Machine-learning estimates, not calculations

| Crystal | Symmetry | System | Theory | Stabilization energy of the pair in P_O(-1) + Cu_i(-3) → P_O–Cu_i(-4) [eV] |
|---|---|---|---|---|
| HfO2 | Pca21 | one P atom in place of a host O atom adjacent to an extra Cu atom between lattice sites | ML-predicted HSE06 | 0.48 |